At the ML-r²SCAN+rVV10 level, silicon-arsenic-tellurium glass (21 at.% Si, 52 at.% As and 27 at.% Te) (remark: a learned potential made the glass) shows a modulus of elasticity of 25.7 GPa.
According to ML-r²SCAN+rVV10, amorphous Hf44Al33Zr23 oxynitride with 31% N (remark: a learned potential made the glass) has a modulus of elasticity of 159 GPa.
According to ML-r²SCAN+rVV10, B22.2Ti11.5Hf3.3O63 glass (remark: a learned potential made the glass) has a modulus of elasticity of 68 GPa.
According to ML-r²SCAN+rVV10, a-B-Al-Si-Y-O (cation ratio B:Al:Si:Y = 39:37:16:8) (remark: a learned potential made the glass) has a modulus of elasticity of 77 GPa.
According to ML-r²SCAN+rVV10, Sn15.2In12.4Ti7.8O64.6 glass (remark: a learned potential made the glass) has a modulus of elasticity of 119 GPa.
According to ML-r²SCAN+rVV10, boron-carbon-nitrogen glass (21 at.% B, 69 at.% C and 10 at.% N, mass density 2.093 g cm⁻³) (remark: a learned potential made the glass) has a modulus of elasticity of 225 GPa.
According to ML-r²SCAN+rVV10, Si29.8Y5.7Ca5.3O30.8N28.4 glass (remark: a learned potential made the glass) has a modulus of elasticity of 131 GPa.
According to ML-r²SCAN, aluminum-tungsten-boron-nitrogen glass (38 at.% Al, 14 at.% W, 42 at.% B and 6 at.% N) (remark: a learned potential made the glass; the modulus is about 15% above a fully relaxed glass's) has a modulus of elasticity of 178 GPa.
According to ML-r²SCAN+rVV10, amorphous Al67Ga29B4 oxide (remark: a learned potential made the glass) has a modulus of elasticity of 143 GPa.
At the ML-r²SCAN+rVV10 level, Y/Hf-doped Ta2O5 glass (16 cation % Y and 7 cation % Hf) (remark: a learned potential made the glass) shows a modulus of elasticity of 97 GPa.
At the ML-r²SCAN+rVV10 level, Zr-doped Ta2O5 glass (7 cation % Zr) (remark: a learned potential made the glass) shows a modulus of elasticity of 94 GPa.
According to ML-r²SCAN+rVV10, silicon-antimony-tellurium glass (12 at.% Si, 9 at.% Sb and 79 at.% Te) (remark: a learned potential made the glass) has a modulus of elasticity of 18.3 GPa.